RT ML-estimated room-temperature thermal conductivity of KCu3P3O11: 2.81 W/m·K
YRhBr sample notes — ML-estimated θ_D should be 317 K.
Typical ML-estimated electrical resistivity of Ca2Pt2Sn: 79 μΩ-cm
Right, the ML-estimated volume per atom of CaAg2Ge2F14 is 14.1 Å³.
The room-temperature ML-estimated band-gap energy for CaTaN0.2As0.8O2 is approximately 0.25 eV.
PrFeRe2O10 possesses an ML-estimated highest zone-center phonon frequency of 1065 cm-1.
The ML-estimated atomic volume of Nb2SnCl6 is usually quoted as 24.2 Å³.
In contrast, Ca0.5Sr0.5AgAs has an ML-estimated Debye temperature θ_D of 290 K.
LiGaSiSe4 (room temperature) — ML-estimated band gap E_g: 2.62 eV
The room-temperature ML-estimated Debye temperature of Mo4Al20Se comes to 419 kelvins.
The ML-estimated atomic volume of Pb3Fe2IrN9 is on the order of 16.85 Å³/atom.
Furthermore, ZrCd3Se7 exhibits an ML-estimated band gap of 1.6 eV.